A fitted model's guesses for possibly hypothetical materials (not calculations).

With ML-r2SCAN with HSE06 band edges, we obtain for Zr on Sr's site in SrCuScSe3 (P21/m) (remark: further charges may be stable) an E(+1/0) - E_VBM of 1.1 eV.
With ML-HSE06, we obtain for a magnesium-for-aluminum substitution in Li5AlO4 (Pbca) (remark: further charges may be stable) an E(+1/0) - E_VBM of 0.6 eV.
Calculations on a native potassium interstitial in KAlP (C2/m) with ML-r2SCAN with HSE06 band edges (remark: further charges may be stable) yield an E(+1/0) - E_VBM of 1.3 eV.
With ML-r2SCAN+rVV10 with HSE06 band edges, we obtain for a selenium antisite on the strontium site in Sr3BeSe4 (P-43m) (remark: further charges may be stable) an E(+1/0) - E_VBM of 0.7 eV.
Calculations on a strontium-for-rubidium substitution in Rb2Ag4S3 (C2/m) with ML-r2SCAN with HSE06 band edges (remark: further charges may be stable) yield an E(+1/0) - E_VBM of 0.9 eV.
Calculations on a selenium antisite on the scandium site in Y2ScBSe2S4 (P-6m2) with ML-DD-RSH-CAM (remark: further charges may be stable) yield an E(+1/0) - E_VBM of 1.0 eV.
Calculations on a hydrogen interstitial in SrGa2O4 (P21) with ML-r2SCAN with HSE06 band edges (remark: further charges may be stable) yield an E(+1/0) - E_VBM of 4.2 eV.
Calculations on a copper vacancy defect in TiCuIn (F-43m) with ML-HSE06 (remark: further charges may be stable) yield an E(+1/0) - E_VBM of 0.2 eV.
With ML-HSE06, we obtain for N vacancy in MgBe4CN2 (P63/mmc) (remark: further charges may be stable) an E(+1/0) - E_VBM of 2.6 eV.
With ML-r2SCAN+rVV10 with HSE06 band edges, we obtain for a vanadium-for-titanium substitution in TiSnO3 (P21/m) (remark: further charges may be stable) an E(+1/0) - E_VBM of 1.0 eV.
With ML-DD-RSH-CAM, we obtain for an oxygen vacancy defect in Sc2O3 (C2/m) (remark: further charges may be stable) an E(+1/0) - E_VBM of 5.0 eV.
With ML-r2SCAN with HSE06 band edges, we obtain for a germanium vacancy defect in Ba4Ge3O10 (I4/mmm) (remark: further charges may be stable) an E(+1/0) - E_VBM of 0.9 eV.
With ML-HSE06, we obtain for a bromine-for-oxygen substitution in ScVO4 (I41/a) (remark: further charges may be stable) an E(+1/0) - E_VBM of 2.4 eV.
With ML-HSE06, we obtain for an oxygen-for-arsenic substitution in In8As7P (F-43m) (remark: further charges may be stable) an E(+1/0) - E_VBM of 0.5 eV.
Calculations on O vacancy in ZnGa2SiO6 (P21/c) with ML-DD-RSH-CAM (remark: further charges may be stable) yield an E(+1/0) - E_VBM of 4.6 eV.
Calculations on F on S's site in IrPS (P213) with ML-r2SCAN with HSE06 band edges (remark: further charges may be stable) yield an E(+1/0) - E_VBM of 2.0 eV.